Machine-learning estimates, not calculations

Q: What does surrogate HSE06 give for As on O's site next to N on O's site in MgO in Fm-3m?
A: The binding energy of the complex (As_O⁻ + N_O⁻ → (As_O–N_O)²⁻, positive if bound) is -0.29 eV.

Q: What does ML-HSE06 give for the iron-iron pair (Fe_i–Fe_i) in zinc-blende cadmium telluride?
A: The binding energy of the complex (neutral pair from neutral constituents, positive if bound) is 0.27 eV.

Q: What does ML-estimated HSE06 give for Pd on Si's site next to a vacancy of Si in diamond cubic Si in Fd-3m?
A: The binding energy of the complex (Fermi level at the valence band maximum, positive if bound) is 1.71 eV.

Q: What does ML-predicted HSE06 give for the beryllium-silicon pair (Be_Hf–Si_Hf) in polar orthorhombic hafnia in Pca2_1?
A: The binding energy of the complex (Be_Hf⁰ + Si_Hf⁰ → (Be_Hf–Si_Hf)⁰, positive if bound) is 1.35 eV.

Q: What does estimated HSE06 give for the arsenic-potassium pair (As_Si–K_i) in α-quartz silicon dioxide in P3_221?
A: The binding energy of the complex (neutral pair from neutral constituents, positive if bound) is 4.86 eV.

Task: estimate the ML-HSE06 result for the bromine-nickel pair (Br_O–Ni_i) in theta-aluminum oxide.
Answer: binding energy of the complex (Br_O⁻ + Ni_i⁰ → (Br_O–Ni_i)⁻, positive if bound) 0.81 eV

Task: estimate the ML-predicted HSE06 result for the fluorine-rhenium pair (F_O–Re_Ga) in β-gallium(III) oxide in C2/m.
Answer: binding energy of the complex (F_O⁺ + Re_Ga⁺ → (F_O–Re_Ga)²⁺, positive if bound) -0.53 eV

Q: What does estimated HSE06 give for the vacancy-nickel pair (v_C–Ni_i) in C (carbon) in Fd-3m?
A: The binding energy of the complex (Fermi level at the conduction band minimum, positive if bound) is 5.5 eV.

Task: estimate the ML-estimated HSE06 result for the beryllium-magnesium pair (Be_Zr–Mg_Hf) in ordered Hf0.5Zr0.5O2 in Pc (ordered alloy).
Answer: binding energy of the complex (Be_Zr²⁻ + Mg_Hf²⁻ → (Be_Zr–Mg_Hf)⁴⁻, positive if bound) -0.36 eV

Task: estimate the ML-predicted HSE06 result for gold replacing silicon complexed with vanadium replacing silicon in 4H-silicon carbide.
Answer: binding energy of the complex (Au_Si⁰ + vanadium_Si⁺ → (Au_Si–vanadium_Si)⁺, positive if bound) 0.38 eV

Q: What does ML-predicted HSE06 give for the magnesium-strontium pair (Mg_Ga–Sr_Ga) in α-gallium(III) nitride?
A: The binding energy of the complex (Mg_Ga⁻ + Sr_Ga⁺ → (Mg_Ga–Sr_Ga)⁰, positive if bound) is 0.73 eV.

Task: estimate the ML-HSE06 result for Ni on W's site next to Sn on W's site in 2H-WSe2 in P63/mmc.
Answer: binding energy of the complex (neutral pair from neutral constituents, positive if bound) 0.07 eV

Task: estimate the ML-predicted HSE06 result for Te on As's site next to interstitial Ni in zinc-blende AlAs in F-43m.
Answer: binding energy of the complex (Fermi level at the conduction band minimum, positive if bound) 0.09 eV

Task: estimate the ML-predicted HSE06 result for the sodium-sodium pair (Na_i–Na_i) in hexagonal boron nitride.
Answer: binding energy of the complex (Na_i⁺ + Na_i⁺ → (Na_i–Na_i)²⁺, positive if bound) -0.89 eV

Task: estimate the surrogate HSE06 result for the silver-selenium pair (Ag_Ga–Se_As) in zinc-blende gallium(III) arsenide in F-43m.
Answer: binding energy of the complex (Ag_Ga²⁻ + Se_As⁺ → (Ag_Ga–Se_As)⁻, positive if bound) 0.93 eV

Q: What does ML-HSE06 give for Cl on Te's site next to Se on Te's site in ZnTe in F-43m?
A: The binding energy of the complex (Cl_Te⁺ + Se_Te⁰ → (Cl_Te–Se_Te)⁺, positive if bound) is 0.14 eV.

Q: What does surrogate HSE06 give for In on Zn's site next to Ti on Zn's site in wurtzite ZnO in P63mc?
A: The binding energy of the complex (Fermi level in the middle of the gap, positive if bound) is -0.88 eV.

Q: What does estimated HSE06 give for the nitrogen-zinc pair (N_Al–Zn_Al) in wurtzite aluminum nitride?
A: The binding energy of the complex (Fermi level at the valence band maximum, positive if bound) is 0.45 eV.

Q: What does ML-HSE06 give for the fluorine-hydrogen pair (F_i–H_i) in 2H-tungsten disulphide in P6_3/mmc?
A: The binding energy of the complex (Fermi level at the valence band maximum, positive if bound) is 1.09 eV.

Q: What does ML-predicted HSE06 give for the iodine-lithium pair (I_Se–Li_i) in zinc-blende ZnSe in F-43m?
A: The binding energy of the complex (neutral pair from neutral constituents, positive if bound) is -0.37 eV.

Q: What does ML-estimated HSE06 give for the silver-silicon pair (Ag_Ti–Si_Ti) in anatase (titania)?
A: The binding energy of the complex (Ag_Ti⁺ + Si_Ti⁰ → (Ag_Ti–Si_Ti)⁺, positive if bound) is 0.6 eV.

Task: estimate the ML-estimated HSE06 result for the yttrium-iron pair (Y_Zn–Fe_i) in zinc-blende ZnS in F-43m.
Answer: binding energy of the complex (neutral pair from neutral constituents, positive if bound) 0.45 eV

Q: What does ML-estimated HSE06 give for W on Zr's site next to interstitial Fe in monoclinic ZrO2 in P21/c?
A: The binding energy of the complex (neutral pair from neutral constituents, positive if bound) is 0.39 eV.

Q: What does ML-HSE06 give for the boron-germanium pair (B_Ti–Ge_Ti) in tetragonal STO in I4/mcm?
A: The binding energy of the complex (Fermi level at the host's own trapped hole's level, positive if bound) is 0.12 eV.